Estimated by a model fitted to DFT

With surrogate r²SCAN+rVV10, we obtain for Sm(0001) (P63/mmc) deposited on YB4(100) (P4/mbm) a work of separation W_sep of 2.8 J m⁻². With surrogate r²SCAN+rVV10, we obtain for Al(110) (Fm-3m) deposited on B(11-20) (R-3m) (remark: this method failed a lab check: work of separation) a work of separation W_sep of 2.8 J m⁻². With surrogate r²SCAN+rVV10, we obtain for SrNb4O6(001) (P4/mmm) deposited on LuS(100) (Fm-3m) a work of separation W_sep of 1.6 J m⁻². With surrogate r²SCAN+rVV10, we obtain for the NiAl(110)/TiAl-terminated Ti3AlN(001) interface (remark: this method has passed no lab check, and failed one on pairs that react) a work of separation W_sep of 3 J m⁻².